# Output of a DFT surrogate

## a-Li₁₁Se₃₂S₅₇
ML-r²SCAN results
remark: a learned potential made the glass
static dielectric constant: 7.01

## amorphous Ti31Pd23Ta23Si23 oxide
ML-r²SCAN results
remark: a learned potential made the glass
static dielectric constant: 14.7